Estimated by a model fitted to DFT

* hexagonal Tm(10-11) on a L10 MnPt(110) substrate: ML-r2SCAN+rVV10 work of separation W_sep 3.6 J m-2
* orthorhombic NiSi(001) on a cubic YbHg(100) substrate: ML-r2SCAN+rVV10 work of separation W_sep 2.7 J m-2
* monoclinic Bi2In4S9(100) on an orthorhombic LiC(011) substrate: ML-r2SCAN+rVV10 work of separation W_sep 0.3 J m-2
* C15 MgCu2(110) on a cubic FeNi3(110) substrate: ML-r2SCAN+rVV10 work of separation W_sep 3.9 J m-2